Neural-network predictions for possibly hypothetical materials:

According to ML-DFT (r2SCAN), the Ta3Ti/a-HfO2 interface (remark: a learned potential made the glass; this method failed a lab check) has an effective work function of 3.67 eV.

At the ML-r2SCAN+rVV10 with HSE06 band edges level, a Cd_i center in CdSe (F-43m) (remark: further charges may be stable) shows a transition level above valence band (+1/0) of 1.50 eV.

According to ML-hybrid DFT (HSE06), Na2Co(H2P2O7)2·2H2O (P-1) has an estimated band gap of 5.22 eV.

At the ML-r2SCAN+rVV10 with HSE06 band edges level, GaSe monolayer contacted by VS2 (remark: this method failed a lab check) shows an electron barrier of 2.08 eV.

According to ML-hybrid DFT (HSE06), RbSe4TiZn3 (P-43m) has an estimated band gap of 0.73 eV.

According to ML-DFT (r2SCAN), BiLi3O8Sn2(001) (P4_32_12) has a surface energy of 1.05 J/m2.

According to ML-DFT (r2SCAN), a single Ga ↔ Co site swap in Co3Ga (P6_3/mmc) (charge: 0) has an energy to exchange two nearby atoms of 0.46 eV.

At the ML-r2SCAN, quasi-harmonic to first order level, Al25SiGe15P (Cm) shows a mean linear thermal expansion at 300 K by r2SCAN of 6.8 10⁻⁶/K.